Ca4VAgGe2Au3 (I4/mmm), Ge and V on each other's sites, charge: 0 by ML-DFT (r2SCAN) -> energy to exchange two nearby atoms 1.59 eV
La3Au7Ga4 (C2/m), Au and Ga on each other's sites, charge: 0 by ML-DFT (r2SCAN) -> energy to exchange two nearby atoms -0.03 eV
Tl(IF₅)₂(HF₂) (No. 140), F–I antisite pair, charge: 0 by ML-DFT (r2SCAN) -> energy to exchange two nearby atoms 2.40 eV
N₂₀H₂₀F₆O₄PS₁₂ (No. 2), F–O antisite pair, charge: 0 by ML-r²SCAN+rVV10 -> energy to exchange two nearby atoms 1.22 eV
magnesium manganese(III) oxide (No. 88), Mg–Mn antisite pair, charge: 0 by ML-r²SCAN+U -> energy to exchange two nearby atoms 0.66 eV
triple perovskite barium cobalt tantalate, Co–Ta antisite pair, charge: 0 by ML-r²SCAN+U -> energy to exchange two nearby atoms 1.58 eV
thallium indium oxide (TlInO₂) (No. 166), Tl–In antisite pair, charge: 0 by ML-DFT (r2SCAN) -> energy to exchange two nearby atoms 1.96 eV
cadmium aluminum oxide (No. 11), Al–Cd antisite pair, charge: 0 by ML-DFT (r2SCAN) -> energy to exchange two nearby atoms 3.19 eV
strontium tin nitride (Sr₂SnN₂) (No. 64), Sn–Sr antisite pair, charge: 0 by ML-DFT (r2SCAN) -> energy to exchange two nearby atoms 3.35 eV
K2MgZnP2 (Ibam), Zn and Mg on each other's sites, charge: 0 by ML-r²SCAN+rVV10 -> energy to exchange two nearby atoms 0.43 eV
rhodium tantalum oxide (RhTaO₄) (No. 13), Rh–Ta antisite pair, charge: 0 by ML-DFT (r2SCAN) -> energy to exchange two nearby atoms 1.07 eV
lithium tantalum nitride (LiTa₂N₃) (No. 151), Li–Ta antisite pair, charge: 0 by ML-DFT (r2SCAN) -> energy to exchange two nearby atoms 1.82 eV